# Machine-learning estimates for materials that may not exist

Within ML-HSE06 hybrid DFT, interstitial F in SrSnF6 [Fm-3m] (remark: further charges may be stable) is found to have a (+/0) donor level below the conduction band of 7.22 eV.
Within ML-HSE06 hybrid DFT, F substituting for Se (F_Se) in BaSe [Fm3̄m] (remark: further charges may be stable) is found to have a (+/0) donor level below the conduction band of 0.02 eV.
F substituting for Se (F_Se) in Al₂BiSe₄ [P4/nnc] was studied in ML-HSE06 hybrid DFT (remark: further charges may be stable), where its (+/0) donor level below the conduction band equals 0.96 eV.
Within ML-DD-RSH-CAM, Sb substituting for Ge (Sb_Ge) in CdGeN₂ [Pna2₁] (remark: further charges may be stable) is found to have a (+/0) donor level below the conduction band of 0.04 eV.
Within ML-HSE06 hybrid DFT, a Sn vacancy defect (Vac_Sn) in Sn₂BaP₂ [P4₂mc] (remark: further charges may be stable) is found to have a (+/0) donor level below the conduction band of 0.88 eV.
Ni on In's site in InAl4Sb5 [Imm2] was studied in ML-HSE06 hybrid DFT (remark: further charges may be stable), where its (+/0) donor level below the conduction band equals 1.71 eV.
An O vacancy defect (Vac_O) in HLi₄NbO₅ [P1̄] was studied in ML-HSE06 hybrid DFT (remark: further charges may be stable), where its (+/0) donor level below the conduction band equals 1.72 eV.
Au on Se's site in YScO2Se [P21/m] was studied in ML-r2SCAN with HSE06 band edges (remark: further charges may be stable), where its (+/0) donor level below the conduction band equals 2.14 eV.